Surrogate-model predictions

formula	functional	remark	work of interfacial separation per unit area [J m⁻²]
Ti(0001) on PdSi(011) (MnP structure)	estimated r2SCAN+rVV10	this method has passed no lab check, and failed one on pairs that react	3.96